Estimated by a model fitted to DFT

Calculations on a nearest-neighbor pair of interstitial nitrogen and a Sb_Si substitution in 4H-SiC [P63mc] with ML-predicted HSE06 (remark: shallow levels aren't counted) yield a E_C − ε(+2/+1) of 2.67 eV.

With estimated HSE06, we obtain for B on the Si sublattice directly beside Be at a site normally held by Si in diamond cubic Si [Fd-3m] a binding energy (positive if they attract) (B_Si(-1) + Be_Si(-2) + h⁺ → B_Si–Be_Si(-2)) of -0.48 eV.

Calculations on the La_Hf-Mn_i pair in polar orthorhombic HfO2 [Pca21] with surrogate HSE06 yield a neutral-state association energy of 3.41 eV.

With estimated HSE06, we obtain for a nearest-neighbor pair of substitutional zinc on the hafnium sublattice and substitutional carbon on the oxygen sublattice in Hf0.5Zr0.5O2 in hafnia's polar orthorhombic form, with Hf and Zr in alternate (001) planes a stabilization energy of the pair in C_O(+2) + Zn_Hf(-2) → C_O–Zn_Hf(0) of 2.3 eV.

With estimated r2SCAN, we obtain for vacancy-mediated As diffusion in AlN [P63mc] (wurtzite, on N's site, paired with a vacancy of N, charge +3) an activation energy for migration of 3.45 eV.

Calculations on the O_N-Fe_i pair in beta-Si3N4 [P63/m] with ML-estimated HSE06 (remark: shallow levels aren't counted) yield a position of the 0/-1 level above the VBM of 3.86 eV.

With surrogate HSE06, we obtain for As on Ga's site next to interstitial Mn in zinc-blende GaAs [F-43m] a binding energy (positive if they attract) (As_Ga(+1) + Mn_i(+1) → As_Ga–Mn_i(+2)) of 0.36 eV.

With surrogate HSE06, we obtain for Si on La's site next to Sn on La's site in hexagonal La2O3 [P-3m1] (remark: shallow levels aren't counted) a thermodynamic charge transition level (0/-2) from the valence band of 4.64 eV.